Estimates, from a fitted model

Columns: ML-estimated phononic thermal conductivity [W/(m K)]; ML-estimated thermal conductivity [W/(cm K)]; ML-estimated heat of formation [eV/atom]
SnY1.6Bi0.4Te4, 0.67 0.0060 -0.99
Mn5Si6, 10.7 0.09 -0.31
Ca5In2As6, 1.46 0.015 -1.02
KRbSe, 1.47 0.015 -1.32
KY2Sc2Sb4, 2.60 0.058 -1.08
Ba0.92Fe4Bi0.15Sb11.89, 1.80 0.018 -0.20
YbNi0.78Bi2.0592As0.0208, 1.51 0.10 -0.52
GaRh2Zr, 6.8 0.23 -0.97
Eu2CdSb2, 0.55 0.010 -0.97
Sr0.94Fe4Sb12.03Te0.05, 1.69 0.018 -0.19
HfNbSb, 7.5 0.13 -0.58
LaAlBi2, 2.54 0.019 -0.62
Eu0.828Sm0.092Fe4Ga12.04, 2.47 0.068 -0.27
Nb0.95Ti0.05AlRu2, 6.9 0.076 -0.69
Er2TmSb2Pt2, 2.28 0.08 -1.19
Ta0.729Cr0.081CoSb, 2.78 0.032 -0.29
GeBi3SbTe4.9S2.1 [P-3m1, #164], 0.53 0.0055 -0.24
NaZnAsO3, 2.13 0.016 -1.72
HfSeS, 5.4 0.060 -1.63
AlRhB, 11.5 0.27 -0.60
FeSe0.61S0.39, 4.50 0.041 -0.43
Ca0.7La0.3Co1.89As2, 4.41 0.12 -0.67
Eu3Y2O6, 2.98 0.024 -3.54
NiSb6Os, 2.62 0.032 -0.18
MgCu2Te2 [Pnma, #62], 0.90 0.010 -0.48
In17H11O2, 1.86 0.078 -0.02
TaInCo [F-43m], 5.7 0.08 -0.12
Ba2MgP2, 1.38 0.012 -1.16
Er7Sn2Te2 [C2/m, #12], 2.07 0.027 -0.98
NbSnPd [F-43m], 3.15 0.055 -0.38
RuGe0.31Sb2Te0.69, 1.69 0.022 -0.29
B2Ir7OsO19, 21.7 0.10 -1.15